Machine-learning estimates, not calculations

Formula & Symmetry & Case & Functional & Remark & Result \\
\hline
wurtzite AlN & P63mc & As on N's site next to B on Al's site & ML-estimated DFT-HSE06 & - & complex binding energy (neutral pair from neutral constituents, positive if bound) 1.19 eV \\
alpha-quartz GeO2 & P3121 & Ga on O's site next to S on O's site & estimated DFT-HSE06 & - & complex binding energy (Ga$_\text{O}$ (q = +1) + S$_\text{O}$ (q = 0) ⇌ (Ga$_\text{O}$–S$_\text{O}$) (q = +1), positive if bound) 1.17 eV \\
silicon & - & Fe–Te defect pair (Fe$_\text{i}$–Te$_\text{Si}$) & surrogate DFT-HSE06 & - & complex binding energy (Te$_\text{Si}$ (q = +2) + Fe$_\text{i}$ (q = 0) ⇌ (Te$_\text{Si}$–Fe$_\text{i}$) (q = +2), positive if bound) 0.13 eV \\
diamond (carbon) & - & C–Cu defect pair (C$_\text{i}$–Cu$_\text{C}$) & ML-predicted DFT-HSE06 & - & complex binding energy (Cu$_\text{C}$ (q = -2) + C$_\text{i}$ (q = 0) ⇌ (Cu$_\text{C}$–C$_\text{i}$) (q = -2), positive if bound) 3.32 eV \\
monoclinic zirconia & - & Cu–Sr defect pair (Cu$_\text{i}$–Sr$_\text{Zr}$) & ML-predicted DFT-HSE06 & - & complex binding energy (Sr$_\text{Zr}$ (q = -2) + Cu$_\text{i}$ (q = -1) ⇌ (Sr$_\text{Zr}$–Cu$_\text{i}$) (q = -3), positive if bound) 0.12 eV \\
Ga2O3 & C2/m & Si migration by the interstitial mechanism, β-phase, charge 0 & surrogate DFT-HSE06 & - & migration barrier 0.59 eV \\
monoclinic hafnium oxide & - & Y–As defect pair (YHf–AsO) & estimated DFT-HSE06 & shallow levels aren't counted & (2+/+) defect level below the bottom of the conduction band 3.35 eV \\
rock-salt tantalum carbide & - & migration of the Hf$_\text{C}$–Vac$_\text{C}$ pair & surrogate DFT-r2SCAN & - & migration barrier 6.01 eV \\
cubic BAs & F-43m & Mg on B's site next to Ti on B's site & ML-DFT-HSE06 & - & complex binding energy (Mg$_\text{B}$ (q = -1) + Ti$_\text{B}$ (q = +1) ⇌ (Mg$_\text{B}$–Ti$_\text{B}$) (q = 0), positive if bound) 0.49 eV \\
orthorhombic disilicon dinitride oxide & - & P diffusing interstitially, q=+5 & ML-DFT-r2SCAN & - & migration barrier 2.18 eV \\
TiO2 & I41/amd & Fe migration by the interstitial mechanism, anatase, charge +4 & ML-predicted DFT-HSE06 & - & migration barrier 1.02 eV \\
zinc-blende GaAs & F-43m & As on Ga's site next to Zr on Ga's site & surrogate DFT-HSE06 & shallow levels aren't counted & (3+/2+) defect level below the bottom of the conduction band 1.2 eV \\
HZO & Pc & vacancy–B defect pair (VZr–BZr), alloy with ordered site occupancy & ML-DFT-HSE06 & shallow levels aren't counted & (-/2-) defect level above the top of the valence band 1.76 eV \\
cubic boron nitride & - & Mn–Ga defect pair (Mn$_\text{i}$–Ga$_\text{N}$) & ML-estimated DFT-HSE06 & shallow levels aren't counted & (+/0) defect level above the top of the valence band 3.28 eV \\
ordered crystalline IGZO & - & W diffusing interstitially, q=+2 & surrogate DFT-HSE06 & - & migration barrier 1.32 eV \\
cubic scandium oxide & - & Co–P defect pair (Co$_\text{i}$–P$_\text{Sc}$) & ML-DFT-HSE06 & shallow levels aren't counted & (4+/3+) defect level below the bottom of the conduction band 3.6 eV \\
gallium nitride & - & Cu–Ge defect pair (Cu$_\text{i}$–Ge$_\text{Ga}$) & ML-DFT-HSE06 & shallow levels aren't counted & (2+/0) defect level above the top of the valence band 2.55 eV \\
cadmium telluride & - & Ni–F defect pair (Ni$_\text{i}$–F$_\text{Te}$) & ML-estimated DFT-HSE06 & shallow levels aren't counted & (+/-) defect level above the top of the valence band 1.39 eV \\
zinc selenide & - & vacancy–O defect pair (VZn–OSe) & estimated DFT-HSE06 & - & complex binding energy (neutral pair from neutral constituents, positive if bound) 0.49 eV \\
zircon-type hafnium silicate & - & W diffusing interstitially, q=+3 & estimated DFT-r2SCAN & - & migration barrier 1.07 eV \\
4H-silicon carbide & - & N–Ag defect pair (N$_\text{i}$–Ag$_\text{Si}$) & ML-estimated DFT-HSE06 & - & complex binding energy (neutral pair from neutral constituents, positive if bound) 1.86 eV \\
tetragonal strontium titanate & - & P–C defect pair (PSr–CO) & ML-predicted DFT-HSE06 & shallow levels aren't counted & (-/3-) defect level above the top of the valence band 3.29 eV \\
cubic zinc sulfide & - & Y–Sn defect pair (YZn–SnZn) & ML-DFT-HSE06 & - & complex binding energy (Sn$_\text{Zn}$ (q = 0) + Y$_\text{Zn}$ (q = +1) ⇌ (Sn$_\text{Zn}$–Y$_\text{Zn}$) (q = +1), positive if bound) 0.31 eV \\
garnet YAG & - & N diffusing interstitially, q=+1 & ML-estimated DFT-r2SCAN & - & migration barrier 1.25 eV \\